Surrogate-model predictions

According to ML-r2SCAN+rVV10, Mg(0001) on HfSiO4(100) (zircon structure) (remark: this method failed a lab check: a work of adhesion's change between two substrates) has a W_sep of 0.8 J m-2. At the ML-r2SCAN+rVV10 level, Pm-3m Pd3Sn(110) on Fm-3m Ni(110) shows a W_sep of 3.4 J m-2. At the ML-r2SCAN+rVV10 level, Pd(111) (Fm-3m)/Rh(100) (Fm-3m) shows a W_sep of 4.3 J m-2. At the ML-r2SCAN+rVV10 level, KYS2(10-14) (R-3m)/BaTiO3(210) (P4mm) shows a W_sep of 1.4 J m-2. At the ML-r2SCAN+rVV10 level, CuMnAs(001) (P4/nmm)/LaS(100) (Fm-3m) shows a W_sep of 1.7 J m-2. According to ML-r2SCAN+rVV10, LaSb(100) (Fm-3m)/MgGeP2(110) (I-42d) (remark: this method failed a lab check: work of separation) has a W_sep of 0.9 J m-2. At the ML-r2SCAN+rVV10 level, ScPd3(111) (Pm-3m)/Ta2B(211) (I4/mcm) shows a W_sep of 4 J m-2. At the ML-r2SCAN+rVV10 level, SmSI(0001) (R-3m)/C(111) (Fd-3m) shows a W_sep of 0.5 J m-2. At the ML-r2SCAN+rVV10 level, NiAl(110) on V2C(110) (ζ-Fe2N structure) (remark: this method has passed no lab check, and failed one on pairs that react) shows a W_sep of 3.6 J m-2. At the ML-r2SCAN+rVV10 level, HfSi(001) (Pnma)/Ti2O(0001) (P-3m1) shows a W_sep of 3.9 J m-2. According to ML-r2SCAN+rVV10, TiS2(0001) (P-3m1)/Mg2GeO4(110) (Fd-3m) has a W_sep of 0.3 J m-2. According to ML-r2SCAN+rVV10, the Al(001)–lithiophosphate-structured Li3PO4(110) interface (remark: this method failed a lab check: a work of adhesion's change between two substrates) has a W_sep of 0.4 J m-2.